Machine-learning estimates, not calculations

[ML-estimated r2SCAN+rVV10] P6/mmm YB2(11-20) on Fm-3m Al(100): ideal work of separation (W_sep) = 2.37 J/m2
[ML-estimated r2SCAN+rVV10] Cs2PbCl6(111) deposited on PbS(111): ideal work of separation (W_sep) = 0.44 J/m2
[ML-estimated r2SCAN+rVV10] NaErS2(10-11) deposited on MoO3(100): ideal work of separation (W_sep) = 0.56 J/m2
[ML-estimated r2SCAN+rVV10] Pbcn Rh2S3(010) on F-43m BAs(110): ideal work of separation (W_sep) = 1.88 J/m2
[ML-estimated r2SCAN+rVV10] Cmcm Hf3AlN(021) on P4/mmm Ba2Nb5O9(001): ideal work of separation (W_sep) = 2.37 J/m2
[ML-estimated r2SCAN+rVV10] Pd5B2(100) deposited on TiSi2(001) (Fddd): ideal work of separation (W_sep) = 3.37 J/m2
[ML-estimated r2SCAN+rVV10] Cmcm YGe(001) on I41/a SrMoO4(001) (remark: this method failed a lab check: work of separation): ideal work of separation (W_sep) = 1.03 J/m2
[ML-estimated r2SCAN+rVV10] ZrPtGe(001) deposited on CoAl(110): ideal work of separation (W_sep) = 3.47 J/m2
[ML-estimated r2SCAN+rVV10] P63/mmc Ru(0001) on R-3 CaSnO3(01-12) (remark: this method failed a lab check: work of separation): ideal work of separation (W_sep) = 1.66 J/m2
[ML-estimated r2SCAN+rVV10] Au(111) deposited on BaI2(101) (remark: this method failed a lab check: work of separation): ideal work of separation (W_sep) = 0.57 J/m2
[ML-estimated r2SCAN+rVV10] cubic CsPbBr3(100) deposited on ZnTe(110): ideal work of separation (W_sep) = 0.37 J/m2
[ML-estimated r2SCAN+rVV10] TaNi2(112) deposited on Ti3Al(10-10): ideal work of separation (W_sep) = 4.75 J/m2
[ML-estimated r2SCAN+rVV10] NiSb2(010) deposited on FeSi(110) (remark: this method failed a lab check: work of separation): ideal work of separation (W_sep) = 1.88 J/m2
[ML-estimated r2SCAN+rVV10] Pm-3m SrMnO3(100) on Pnma NaMgF3(010): ideal work of separation (W_sep) = 1.87 J/m2
[ML-estimated r2SCAN+rVV10] Cu15Si4(100) deposited on LaTe(100): ideal work of separation (W_sep) = 1.72 J/m2
[ML-estimated r2SCAN+rVV10] Pd13Te3(100) deposited on TaS2(0001): ideal work of separation (W_sep) = 1.43 J/m2
[ML-estimated r2SCAN+rVV10] Hf3Te2(001) deposited on HoHg(111): ideal work of separation (W_sep) = 1.25 J/m2
[ML-estimated r2SCAN+rVV10] Hf2Si(001) deposited on Nb(110): ideal work of separation (W_sep) = 3.92 J/m2
[ML-estimated r2SCAN+rVV10] Ni2Ge(101) deposited on ZrMo2O8(001) (remark: this method failed a lab check: work of separation): ideal work of separation (W_sep) = 0.73 J/m2
[ML-estimated r2SCAN+rVV10] LaCuOS(102) deposited on LaScO3(100): ideal work of separation (W_sep) = 1.05 J/m2
[ML-estimated r2SCAN+rVV10] Hf2S(10-12) deposited on Be(0001): ideal work of separation (W_sep) = 2.94 J/m2
[ML-estimated r2SCAN+rVV10] Ti2O(0001) deposited on WC(11-20): ideal work of separation (W_sep) = 6.4 J/m2
[ML-estimated r2SCAN+rVV10] Pt2Si(101) deposited on CuAu(110): ideal work of separation (W_sep) = 2.72 J/m2
[ML-estimated r2SCAN+rVV10] R-3 In6WO12(0001) on P-3m1 SrMg2Sb2(0001): ideal work of separation (W_sep) = 0.98 J/m2
[ML-estimated r2SCAN+rVV10] TbTe(100) deposited on MnF2(100) (remark: this method failed a lab check: work of separation): ideal work of separation (W_sep) = 1.05 J/m2
[ML-estimated r2SCAN+rVV10] Ce(111) coating on FeSi-type CoSi(001) (remark: this method has passed no lab check, and failed one on pairs that react): separation work = 3.35 J/m2
[ML-estimated r2SCAN+rVV10] P63/mmc AuSn(10-10) on I-42d CdSiAs2(110) (remark: this method failed a lab check: work of separation): ideal work of separation (W_sep) = 1.25 J/m2
[ML-estimated r2SCAN+rVV10] I41/amd Sn(101) on Ccce AuSn4(001): ideal work of separation (W_sep) = 0.97 J/m2
[ML-estimated r2SCAN+rVV10] Pm-3n Mo3Ge(100) on Pnma Ni3B(001): ideal work of separation (W_sep) = 4.79 J/m2
[ML-estimated r2SCAN+rVV10] Pm-3m LaPd3(100) on R-3m LiPb(11-20): ideal work of separation (W_sep) = 2.32 J/m2
[ML-estimated r2SCAN+rVV10] CrSb(0001) deposited on tetragonal MoO2(100): ideal work of separation (W_sep) = 1.9 J/m2
[ML-estimated r2SCAN+rVV10] Cmc21 Rb2S3(010) on P4/nmm WO3(001): ideal work of separation (W_sep) = 0.6 J/m2